Re (0001) coating on TiO2-terminated BaTiO₃ (001) by ML-r2SCAN+rVV10 with HSE06 band edges -> electron barrier 0.08 eV
Nb6C5 on CdZnTe2(001) by ML-r²SCAN -> interface energy 1.23 J/m²
IrPb on amorphous SiO2 by ML-r²SCAN (remark: a learned potential made the glass) -> unrelaxed work of separation 0.07 J/m²
SrMn(GaO3)2 (space group R-3) by ML-r2SCAN+U (remark: without LO-TO splitting) -> highest zone-center phonon frequency 683 cm-1
In₂Mg₂Te₅ (space group P-3m1, no. 164), Teᵢ center, at the chemical potential limit most favorable to the defect by ML-r2SCAN+rVV10 with HSE06 band edges (remark: further charges may be stable) -> formation energy with Fermi level in mid gap 1.46 eV
amorphous germanium-antimony-selenium (53 at.% Ge, 14 at.% Sb and 33 at.% Se) by ML-r2SCAN+rVV10 (remark: a learned potential made the glass) -> Young's modulus 41.4 GPa
Ir (001) coating on AlF₃ (11−20) by ML-r2SCAN+rVV10 (remark: this method failed a lab check) -> work of separation 0.33 J/m²
MoCu₆O₈ (space group Pm-3, no. 200) by ML-HSE -> estimated band gap 1.67 eV
Au₆Rh₃Ca₄Sr₈ (space group P4/nmm, no. 129) by ML-r²SCAN -> formation energy -0.58 eV/atom
Ga₄NbZr (space group Pmc2₁, no. 26), migration of the Ga interstitial, path: the easiest by ML-r2SCAN on a learned potential's paths -> migration barrier 0.33 eV
Ga₂Tl₃Cu₃P₂S₆(110) (space group I-42m, no. 121) by ML-r2SCAN+rVV10 -> surface energy 0.53 J/m2
RuBN2 (space group Pmc21), (120) surface by ML-r²SCAN -> surface energy 1.44 J/m2
Ga₄HgAs₄S (space group P1, no. 1) by ML-r2SCAN+rVV10 (remark: without LO-TO splitting) -> highest zone-center phonon frequency 333 cm-1
Ti₃Ta₄As₂Se₆I₁₂ (space group P-1, no. 2) by ML-r2SCAN+rVV10 -> mean electron effective mass 3.0 m_e
GaAlCa₆Li₂ (space group P3m1, no. 156) by ML-r2SCAN+rVV10 -> bulk modulus 22.8 GPa
PaPdKS₃ (space group Cmcm, no. 63) by ML-r²SCAN -> hole mass 1.79 m_e